At the ML-r2SCAN+rVV10 level, tetragonal NbTe4 (100) on orthorhombic SrZrO3 (001) shows a smallest cross-interface atomic separation of 2.7 Å.
At the ML-r2SCAN+rVV10 level, orthorhombic Ag2SO4 (111) on cubic AlSb (110) shows a smallest cross-interface atomic separation of 1.8 Å.
According to ML-r2SCAN+rVV10, Pmc21 AlInN2(100) [wurtzite (11-20)] on Pnma YF3(111) has a smallest cross-interface atomic separation of 1.8 Å.
According to ML-r2SCAN+rVV10, Pm-3m ThTe(100) on Fm-3m Mg2Si(111) has a smallest cross-interface atomic separation of 3.0 Å.